Ra2TiSF6 (Cc), at 300 K | ML-DFT-r2SCAN | κ_ph 1.18 W m⁻¹ K⁻¹
PtNiAuSn (F-43m) | ML-DFT-r2SCAN | unscreened free-electron (Drude) plasma energy 7.04 eV
Ba5In2Mg (I4/mcm) | ML-DFT-r2SCAN | abs. cross section per particle volume (small sphere in water, 700–1350 nm) 7.85 μm²/μm³
cubic CaO(100)/tetragonal CuInS2(110) interface, lattice match 2 | ML-r2SCAN+rVV10 | smallest cross-interface atomic separation 2.12 Å
La3HfAs4 (Cmmm) | ML-DFT-r2SCAN | ε_2 at 633 nm 9.9
In3HfI7 (Cm) | ML-r2SCAN + SOC | energy separation of the spin-split conduction bands 15.3 meV
ZrGa2 contact on 3C-SiC(001) | ML-r2SCAN with HSE06 band edges (remark: this method failed a lab check) | p-type barrier height 1.81 eV
NaMgSc4TeO12 (P-1) | ML-r2SCAN shifted to the HSE06 gap | limiting efficiency of a 0.5-micrometre-thick solar cell based on the direct absorption spectrum 4.2 %
SbH27C24SeO10 (P-1) | ML-r2SCAN+rVV10 shifted to the HSE06 gap | optical absorption coefficient for vertical transitions at a wavelength of 589 nm 0.0 per μm
Cd4PtO6 (R-3c) | ML-DFT-r2SCAN | index of refraction (n) 2.42
AlCu3S2 (C2/m) | ML-DFT-r2SCAN | total integrated IR intensity 1687 km/mol
CeNi4P3 (P4/mmm) | ML-DFT-r2SCAN | mean sound velocity v_m 3.28 km/s